Learned estimates of DFT results:

According to ML-r2SCAN on a learned potential's paths, O migration by the vacancy mechanism in TcMgO3 in C2/c (charge: -2, path: the easiest) has a migration barrier of 1.18 eV.
According to ML-r2SCAN on a learned potential's paths, interstitial H diffusion in IrCaNaH6 in Cmcm (ion charge: 2, path: the easiest) has a migration barrier of 0.46 eV.